Crystal & Symmetry & Theory & Hole eff. mass [m0] \\
\hline
triclinic RbCe₃Te₁₂Cl₃O₂₉ & P-1, #2 & ML-DFT-r2SCAN & 4.1 \\
monoclinic SnLi₃Cl₇ & Cm, #8 & ML-r²SCAN+rVV10 & 3.4 \\
orthorhombic CdPdO₂ & Pban, #50 & ML-DFT-r2SCAN & 1.09 \\
orthorhombic Na₂NiSeTe & Cmc2₁, #36 & ML-DFT-r2SCAN & 1.55 \\
monoclinic SrAlVO₅ & C2/c, #15 & ML-DFT-r2SCAN & 2.46 \\
CsRb3H4 & I4/mmm & ML-r²SCAN+rVV10 & 0.85 \\
triclinic C₂₀H₂₀Pu₃Rh₄O₂Re & P-1, #2 & ML-r²SCAN+rVV10 & 12.7 \\
trigonal Rb₃MgMn₂F₉ & P-3m1, #164 & ML-r²SCAN+U & 29.3 \\
monoclinic AlI₄ & C2/m, #12 & ML-r²SCAN+rVV10 & 2.21 \\
CdCu2SiSb2As2Se7 & P-1 & ML-DFT-r2SCAN & 1.46 \\
rhombohedral CsNa₂YBr₆ & R3, #146 & ML-r²SCAN+rVV10 & 8.9 \\
tetragonal Fr₆Hg₁₀Pb₃F₃₈ & I-42m, #121 & ML-DFT-r2SCAN & 4.5 \\
Na2GaWO4(PO4) & Ibca & ML-DFT-r2SCAN & 12.8 \\
Ta3Ag2B3Mo4O23 & Pc & ML-DFT-r2SCAN & 9.1 \\
IrPTe & Pbca & ML-DFT-r2SCAN & 0.47 \\
cubic Rb₂LiBiF₆ & Fm-3m, #225 & ML-DFT-r2SCAN & 3.3 \\